Rough figures, taken from calculations and perturbed at random

hexagonal La2O3, Y atom occupying a La site beside Al on the La site
functional: approximate HSE06
remark: the host may rearrange around Al_La–Y_La(+1)
binding energy of the complex formed via Al_La(+1) + Y_La(0) → Al_La–Y_La(+1): -0.1 eV

α-quartz SiO2, S on O's site next to interstitial F
functional: approximate HSE06
remark: F_i can rearrange into a lower defect
binding energy for E_F pinned at mid-gap: 0.62 eV

zinc-blende AlAs, C_As-V_Al complex
functional: approximate HSE06
remark: C_As–v_Al(0) can rearrange into a lower defect; C_As–v_Al can rearrange into a lower defect
position of the 0/-1 level above the VBM: 0.87 eV

sinoite (Si2N2O), first-neighbour pair formed by one C atom in place of a host N atom and N substituting for O
functional: approximate HSE06
binding energy (positive if they attract) (C_N(+1) + N_O(+1) → C_N–N_O(+2)): 0.45 eV

β-Si3N4 in P63/m, Mg_Si-P_Si complex
functional: approximate HSE06
binding energy associated with Mg_Si(0) + P_Si(+1) → Mg_Si–P_Si(+1): 0.63 eV

wurtzite GaN in P63mc, Al_Ga substitutional defect directly beside Mn on the Ga sublattice
functional: approximate HSE06
transition level above valence band (0/-1): 1.88 eV

diamond cubic Si, interstitial H atom and substitutional Ge on the Si site side by side
functional: approximate HSE06
neutral complex dissociation energy: -0.03 eV

fcc Au, vacancy-mediated Mn_Au (V_Au partner)
functional: approximate r2SCAN
energy barrier for diffusion (excluding formation) (in all three dimensions): 0.53 eV

w-AlN, first-neighbour pair formed by a single Zr atom replacing Al and the Ti_Al substitutional defect
functional: approximate HSE06
thermodynamic -1/-2 level above the valence band: 6.23 eV

cubic Y2O3 in Ia-3, one Si atom in place of a host Y atom directly beside Ca on the Y sublattice
functional: approximate HSE06
transition level below conduction band (0/-2): 0.62 eV

baddeleyite-type HfO2, Si-on-Hf substitution and Ti on the Hf sublattice on neighbouring sites
functional: approximate HSE06
defect-pair binding energy for Si_Hf(0) + Ti_Hf(0) → Si_Hf–Ti_Hf(0): 0.03 eV

SnO2, F on the O site paired with a O vacancy in the +3 charge state, rutile
functional: approximate r2SCAN
remark: The guest and the vacancy have formal charges of one sign, so they may repel, and be kept together only by the definition
diffusion barrier (in all three dimensions): 1.47 eV

bixbyite In2O3, vacant O site immediately neighbouring substitutional Mg on the In site
functional: approximate HSE06
remark: the host may rearrange around Mg_In(+1)
binding energy when E_F lies at the host's own trapped hole's level: 0.41 eV

SiC, Mn on interstitial sites in charge state +2, 4H, unpaired electrons: 5
functional: approximate r2SCAN
migration barrier (within the (0 0 1) plane): 2.77 eV

beta-Ga2O3 in C2/m, Mg replacing a Ga atom paired with interstitial Ga
functional: approximate HSE06
+2/0 ionization level above the VBM: 4.33 eV

ZB InP, V_In defect adjacent to one Mg atom in place of a host In atom
functional: approximate HSE06
remark: Mg_In–v_In(0) can rearrange into a lower defect; the host may rearrange around Mg_In–v_In(0); Mg_In–v_In can rearrange into a lower defect; v_In(0) can rearrange into a lower defect; the host may rearrange around v_In(0); v_In can rearrange into a lower defect
binding energy evaluated at the valence band's top: 1.91 eV

Ge-I, single H interstitial paired with the As-on-Ge substitution at nearest-neighbour distance
functional: approximate HSE06
charge-neutral pair binding energy: 1.91 eV

InGaZnO4 in P2/m, migration of interstitial beryllium, ordered crystalline, charge +2
functional: approximate HSE06
diffusion barrier (along [0 1 0]): 1.18 eV

α-Al2O3, N at a site normally held by O and one Cl atom in place of a host O atom side by side
functional: approximate HSE06
reaction energy gain for Cl_O(+1) + N_O(-1) → Cl_O–N_O(0): 0.63 eV

fluorite CaF2, substitutional Ti on the Ca sublattice diffusing with a Ca vacancy carrying total charge 0
functional: approximate HSE06
migration barrier (in all three dimensions): 1.8 eV

zinc-blende ZnSe in F-43m, nearest-neighbor pair of a hydrogen interstitial and chlorine at a selenium site
functional: approximate HSE06
remark: Cl_Se–H_i(+2) is lower with its parts further apart
binding energy (positive if they attract) (Cl_Se(+1) + H_i(+1) → Cl_Se–H_i(+2)): -0.51 eV

bulk 2H-MoS2, Cl on S's site next to a vacancy of Mo
functional: approximate HSE06
remark: Cl_S–v_Mo(-3) may not be converged; v_Mo(-3) may not be converged
binding energy (positive if they attract) (Cl_S(0) + v_Mo(-3) → Cl_S–v_Mo(-3)): 2.08 eV

h-BN in P63/mmc, nearest-neighbor pair of N replacing a B atom and N substituting for B
functional: approximate HSE06
binding energy of the neutral pair: 0.53 eV

BAs, interstitially diffusing Si, q = 0, zinc-blende
functional: approximate r2SCAN
migration barrier (in all three dimensions): 2.08 eV